formula & space group & system & functional & remark & result \\
\hline
NbMoS$_4$ (111) surface & Cmmm, orthorhombic & - & ML-r2SCAN+U & - & surface energy γ 0.36 J/m² \\
CaO & P63mc & Ca and O on each other's sites, charge: 0 & ML-r2SCAN+U & - & formation energy of a pair of neighbouring anti-site defects 10.21 eV \\
TiO$_{1.22}$N$_{0.52}$/GaN gate stack & - & - & ML-r2SCAN with hybrid band edges & a learned potential made the glass; this method failed a lab check & conduction-band offset ΔE$_c$ (Ti$_1$O$_{1.22}$N$_{0.52}$ relative to GaN) 0.08 eV \\
Ba$_3$ThC$_2$N$_6$ & R$\bar{3}$c, rhombohedral & - & ML-r²SCAN & - & effective mass of a hole (m*$_h$) 1.77 m_0 \\